Estimated by a model fitted to DFT

Calculations on the YSe(100)/PrN(100) interface with surrogate r2SCAN+rVV10 (remark: this method failed a lab check: work of separation) yield a work of separation of 0.7 J/m².

Calculations on an Os(0001) coating on Ta-terminated TaN(0001) (tungsten carbide type) with surrogate r2SCAN+rVV10 (remark: this method has passed no lab check, and failed one on pairs that react) yield a work of separation of 6.7 J/m².